Output of a DFT surrogate for materials that may not exist (not simulated directly)

LiTaGa2 [P4/mmm], (111) surface by ML-r2SCAN meta-GGA → work function 4.3 eV
Pa2N [I4/mcm], (211) surface by ML-r2SCAN meta-GGA → work function 3.1 eV
trigonal Pd9Te2(0001) slab [No. 162] by ML-r2SCAN meta-GGA → work function 4.7 eV
orthorhombic BaZnSn(101) slab [No. 62] by ML-r2SCAN meta-GGA → work function 2.3 eV